These calculated values have been blurred a little, so none is exact

crystal; symmetry; system; method; remark; result
monoclinic HfO2; -; defect pair of an interstitial H atom and an O vacancy; approximate hybrid DFT (HSE06); -; binding energy of the complex for (V_{O}–H_{i})^{-2} formed from V_{O}^{-1} + H_{i}^{-1} (energy cost of separating the pair) 0.59 eV
ordered Hf0.5Zr0.5O2; Pc; defect pair of a Hf vacancy and a W-on-Hf substitution, compositionally ordered alloy; approximate hybrid DFT (HSE06); "the host may rearrange around W_Hf–v_Hf(+1); W_Hf–v_Hf can rearrange into a lower defect; the host may rearrange around v_Hf(-1); v_Hf can rearrange into a lower defect; a level of W_Hf–v_Hf may be missing"; binding energy of the complex for (W_{Hf}–V_{Hf})^{+1} formed from W_{Hf}^{+2} + V_{Hf}^{-1} (energy cost of separating the pair) 0.68 eV